Estimates for ideal, clean interfaces

crystal  functional  remark  work per unit area to separate the interface into two free surfaces [J/m²]
Pnma MoO3(100)/R-3m CaCN2(01-12) interface  estimated r²SCAN+rVV10  -  0.49
P63mc AlN(0001)A/Fm-3m Li2O(111) interface  estimated r²SCAN+rVV10  -  2.36
R-3 CaSnO3(10-14) on P-4m2 AlGaAs2(100) [zincblende (110)]  estimated r²SCAN+rVV10  -  1.82
I4/m Nb5Te4(110)/R-3m Sr3P2O8(01-12) interface  estimated r²SCAN+rVV10  this method failed a lab check: work of separation  0.68
R-3m GeSb2Te4(0001) on I4/mmm Tb2O2Te(101)  estimated r²SCAN+rVV10  -  0.42
Fd-3m Bi2Ir2O7(111)/P63/mmc Sc2O2S(0001) interface  estimated r²SCAN+rVV10  this method failed a lab check: work of separation  2.1
Im-3m Nb(110)/Pm-3m Ca3PN(100) interface  estimated r²SCAN+rVV10  this method failed a lab check: work of separation  1.79
Fd-3m LaPt2(110)/I4/mmm Bi2O2Se(103) interface  estimated r²SCAN+rVV10  this method failed a lab check: work of separation  1.89